Zr2Cu2Al (Cmmm, orthorhombic) / ML-r2SCAN meta-GGA / plasma frequency: 3.99 eV
Mg6B14AuBr2O27 (F-43c, cubic) / ML-r²SCAN0 / formation energy: -2.61 eV/atom
SrZn2 (Imma, orthorhombic), (011) facet / ML-r2SCAN meta-GGA / surface energy: 0.57 J/m2
U3Nb2Ir10 (R-3m), (01-12) surface / ML-r2SCAN meta-GGA / surface energy: 2.35 J/m2
a-Mg–Si–Al–O (18.8 at.% Mg, 18.8 at.% Si, 2.4 at.% Al and 60 at.% O) / an ML model of a learned potential / density: 2.62 g/cm³
SnGe2O6 (P42/mnm), neutral O vacancy, O-rich / ML-r2SCAN meta-GGA / formation energy: 4.33 eV
copper(111) coating on orthorhombic perovskite-type calcium titanate (001) / ML-r²SCAN+rVV10 (remark: this method failed a lab check) / work of separation: 0.93 J/m²
Ag3InBr8 (C2/m, monoclinic) / ML-HSE06 hybrid DFT / estimated band gap: 0.00 eV
LaCo2AlO5 (P-1) / ML-r²SCAN+U / mean electron effective mass: 3.7 m_e
amorphous Si13Ga8Se68S11 / an ML model of a learned potential / density: 3.58 g/cm³
BaVN2 (P21/c), (110) surface, from the bulk band edges / ML-r2SCAN meta-GGA / ionization energy: 2.47 eV
BaPdIn2 (Pnna, orthorhombic) / ML-r2SCAN meta-GGA / phonon-limited resistivity at 300 K: 47 μΩ cm
Fe2TaRu3 (Cmmm) / ML-r2SCAN meta-GGA / plasma frequency: 3.80 eV
Hg3CdSe4 (Pmn21, orthorhombic), H_i defect / an ML model of the study of a defect (r²SCAN, against HSE06's band edges) (remark: further charges may be stable) / defect's formation energy in mid-gap, under the growth that favours it: 0.65 eV
AgHg2AlSe4 (I-42m, tetragonal), (001) facet, from the bulk band edges / ML-HSE06 hybrid DFT / ionization energy: 5.81 eV
a-Si–Ge–La–O (24.1 at.% Si, 6.1 at.% Ge, 3.7 at.% La and 66 at.% O) / ML-r2SCAN meta-GGA (remark: a learned potential made the glass) / static dielectric constant: 5.81
hexagonal tungsten diselenide (0001)/tetragonal tin monoxide (001) / ML-r²SCAN+rVV10 (remark: this method failed a lab check) / work of separation: 0.27 J/m²
Ca5Si3/O-terminated diamond(110) stack / ML-r2SCAN meta-GGA / interface energy: -2.45 J/m²
Zr2Ir (I4/mcm), (111) surface / ML-r2SCAN meta-GGA / work function: 3.78 eV
amorphous SiO2/HfO2 with an oxide layer of 50% Te and 50% Mg / ML-r2SCAN meta-GGA (remark: a learned potential made the glass; this method failed a lab check; the HfO2 is largely crystalline) / threshold shift: -0.534 V
NaY3GeS7 (P63), (11-20) surface, from the bulk band edges / ML-HSE06 hybrid DFT / ionization energy: 5.20 eV
RbHMn5O4S2 (Pnnm, orthorhombic) / ML-r2SCAN meta-GGA / formation energy: -1.58 eV/atom
hexagonal boron nitride (0001)/tetragonal NaMgAs(001) / ML-r²SCAN+rVV10 (remark: this method failed a lab check) / work of separation: 0.31 J/m²
CaPbGeO5 (C2/c, monoclinic) / ML-r2SCAN meta-GGA / mean electron effective mass: 0.38 m_e